Machine-learning estimates, not calculations

crystal; space group; system; method; remark; result
disilicon dinitride oxide; Cmc2_1; Mn substituting for Si neighboring Te substituting for N (Mn_Si–Te_N); ML-estimated HSE; shallow levels aren't counted; transition level ε(3-/2-) measured from the VBM 6.26 eV
wurtzite ZnO; P63mc; vacancy of Zn next to interstitial Cu; estimated HSE; shallow levels aren't counted; transition level ε(0/+) measured from the VBM 0.69 eV
cassiterite (stannic oxide); -; Cu substituting for Sn neighboring F at an interstitial site (Cu_Sn–F_i); ML-HSE; -; pairing energy (neutral pair from neutral constituents, > 0 is attractive) 0.95 eV
ZnSe; F-43m; Co migration by the interstitial mechanism, zinc-blende, charge +1; ML-estimated HSE; -; migration barrier 0.38 eV
monoclinic zirconium oxide; P2_1/c; Mg substituting for Zr neighboring the O self-interstitial (Mg_Zr–O_i); ML-HSE; shallow levels aren't counted; transition level ε(0/+) measured from the VBM 1 eV
gallium(III) nitride; -; Re substituting for Ga neighboring H at an interstitial site (Re_Ga–H_i); surrogate HSE; shallow levels aren't counted; transition level ε(-/0) measured from the VBM 3.18 eV
2H-tungsten disulphide; -; Na substituting for W neighboring Co at an interstitial site (Na_W–Co_i); estimated HSE; shallow levels aren't counted; transition level ε(2-/-) measured from the VBM 0.57 eV
indium gallium zinc oxide; P2/m; Be substituting for Zn neighboring N substituting for O (Be_Zn–N_O), long-range-ordered alloy; ML-predicted HSE; -; pairing energy (neutral pair from neutral constituents, > 0 is attractive) -0.01 eV